Values estimated by a neural network for materials that may not exist

Fe (110) on a Zr-ended orthorhombic perovskite-type SrZrO3 (010) substrate
functional: ML-r²SCAN+rVV10 with HSE06 band edges
n-type Schottky barrier: 1.78 eV

B dissolved in Co (hcp) at 450 K
functional: ML-r2SCAN meta-GGA
free energy change per solute atom on segregation from the bulk to grain boundaries: -1.32 eV